Ac$_4$In$_2$CN (space group P$\bar{3}$m1, no. 164) by ML-r2SCAN meta-GGA => ε$_2$^inter(2 eV) 13.7
BaPt$_2$S$_3$ (space group P4$_1$2$_1$2, no. 92), nitrogen-on-sulfur substitution, at the allowed chemical potentials that minimize its formation energy by ML-r²SCAN with HSE06 band edges (remark: further charges may be stable) => E$_{form}$ at the VBM (q = -1) 3.86 eV
magnesium diiodide (space group R$\bar{3}$m, no. 166) by ML-r²SCAN+rVV10 => vibrational free energy at 1000 K -502 meV per atom
Mg$_3$Fe$_2$O$_7$ (space group Cmc2$_1$, no. 36) by ML-r²SCAN+U shifted to the HSE06 gap => refractive index n (λ = 589 nm) 3.45
Fr$_2$NaScCl$_6$ (space group Fm$\bar{3}$m, no. 225) by ML-r²SCAN+rVV10 shifted to the HSE06 gap => predicted absorption edge offset above E$_g$ 0.101 eV
Ni$_2$AuAl$_4$Ge$_3$ (space group P$\bar{4}$m2, no. 115) by ML-r2SCAN meta-GGA => ε″(633 nm) 22.4
Ba$_3$CeTh$_2$N$_6$ (space group C2/m, no. 12) by ML-r2SCAN meta-GGA => r2SCAN band gap without spin-orbit coupling 0.57 eV
BaSeF (space group C2/m, no. 12) by ML-r²SCAN+rVV10 => vibrational free energy at 100 K 21.1 meV per atom